orthorhombic TlFeO4Rh (#62); ML-HSE06; predicted bandgap 0.88 eV
amorphous In51Si32Zn12Zr5 oxide; ML-r2SCAN+rVV10 (remark: a learned potential made the glass); modulus of elasticity 93 GPa